Output of a DFT surrogate for known or invented materials:

ML-r2SCAN+rVV10 predicts that the Mo(100)/ML SnS contact has a Wad (unrelaxed) of 4.57 J m⁻².